Properties predicted by machine learning for materials that may not exist:

At the ML-r2SCAN with HSE06 band edges level, Sb on Bi's site in BiSb7O19 [P-6c2] (in the growth that favours it most) (remark: further charges may be stable) shows a defect formation energy at mid-gap of 0.6 eV.
At the ML-r2SCAN+rVV10 with HSE06 band edges level, N_Se in BiSe₂ (bismuth diselenide) [C2/m, no. 12] (in the growth limit that most favours this defect) (remark: further charges may be stable) shows a defect formation energy at mid-gap of 3.6 eV.
At the ML model of the study of a defect (r2SCAN+rVV10, against HSE06's band edges) level, Niᵢ in potassium silver antimonide (K₂AgSb) [Cmcm, no. 63] (remark: further charges may be stable) shows a defect formation energy (DFE) with EF at the center of the band gap, under defect-favoring growth conditions of 1.5 eV.
At the ML-r2SCAN with HSE06 band edges level, Nd on Zn's site in Zn2S [Fm-3m] (in the growth that favours it most) (remark: further charges may be stable) shows a defect formation energy at mid-gap of 1.8 eV.
According to an ML model of the study of a defect (r2SCAN, against HSE06's band edges), Hᵢ in AgPS [Pnma, no. 62] (remark: further charges may be stable) has a defect formation energy (DFE) with EF at the center of the band gap, under defect-favoring growth conditions of 1.5 eV.
At the ML-r2SCAN with HSE06 band edges level, W_Nb in silver tantalum niobium selenide (Ag₆TaNbSe₈) [F-43m, no. 216] (in the growth limit that most favours this defect) (remark: further charges may be stable) shows a defect formation energy at mid-gap of 1.2 eV.
At the ML model of the study of a defect (r2SCAN, against HSE06's band edges) level, Cu_H in C₅H₄LiNO₃S [P-1, no. 2] (remark: further charges may be stable) shows a defect formation energy (DFE) with EF at the center of the band gap, under defect-favoring growth conditions of 1.8 eV.
According to ML-r2SCAN with HSE06 band edges, Sb vacancy in B6Sb [R-3m] (in the growth that favours it most) (remark: further charges may be stable) has a defect formation energy at mid-gap of 4.6 eV.
At the ML model of the study of a defect (r2SCAN, against HSE06's band edges, with one trapped carrier's self-interaction removed) level, Hᵢ in bismuth tin oxide (Bi₁₂SnO₂₀) [I23, no. 197] (remark: further charges may be stable) shows a defect formation energy (DFE) with EF at the center of the band gap, under defect-favoring growth conditions of 0.2 eV.
According to ML-r2SCAN+rVV10 with HSE06 band edges, Cl_S in SnC₂S₆ [Fdd2, no. 43] (in the growth limit that most favours this defect) (remark: further charges may be stable) has a defect formation energy at mid-gap of 1.2 eV.
According to ML-r2SCAN with HSE06 band edges, Se_N in barium beryllium nitride (BaBe₂N₂) [I4/mcm, no. 140] (in the growth limit that most favours this defect) (remark: further charges may be stable) has a defect formation energy at mid-gap of 2.7 eV.
According to an ML model of the study of a defect (r2SCAN, against HSE06's band edges), a vanadium dopant on a Sn site in Sn₃GeO₈ [Immm, no. 71] (remark: further charges may be stable) has a defect formation energy (DFE) with EF at the center of the band gap, under defect-favoring growth conditions of -0.1 eV.